Q: What does ML-HSE06 give for Mg3Be2O2As2 [R-3m]?
A: The optical dielectric constant is 6.50.

Q: What does ML-r²SCAN give for Al<sub>3</sub>LuO<sub>6</sub> [#148]?
A: The optical dielectric constant is 3.41.

Q: What does ML-r²SCAN give for CuU<sub>3</sub>La<sub>11</sub>S<sub>23</sub> [#144]?
A: The ε<sub>elec</sub> from r2SCAN is 7.14.

Task: estimate the ML-r²SCAN result for Nb<sub>8</sub>Sn<sub>7</sub>MnO<sub>28</sub> [#5].
Answer: ε<sub>elec</sub> from r2SCAN 5.45

Q: What does ML-HSE06 give for RbSbO2 [I-43d]?
A: The optical dielectric constant is 3.21.

Task: estimate the ML-r²SCAN result for MgRa<sub>3</sub>O<sub>4</sub> [#167].
Answer: optical dielectric constant 4.06

Task: estimate the ML-HSE06 result for CuCaCsCl<sub>4</sub> [#11].
Answer: optical dielectric constant 2.84

Task: estimate the ML-r²SCAN result for C4H2CdN2O2 [R3].
Answer: ε<sub>elec</sub> from r2SCAN 3.17